Estimates, from a fitted model

For each compound: ML-estimated linear thermal expansion coefficient [10⁻⁶/K]; ML-estimated hardness [GPa]; ML-estimated enthalpy of formation from the elements [eV/atom]
Ca5HoB3In2O14 7.9, 6.8, -2.99
Sn2TeC 12, 2.73, 0.19
InF0.09Cl2.91 30, 0.75, -1.41
Ir0.28V0.72 7.1, 8.3, -0.44
Zr2Sb 10, 5.2, -0.81
PF3 36, 1.02, -2.43
Bi1.99Fe0.01SiO5 9, 4.68, -2.00
In0.0318Fe2C0.1272N0.721 17, 7.7, -0.06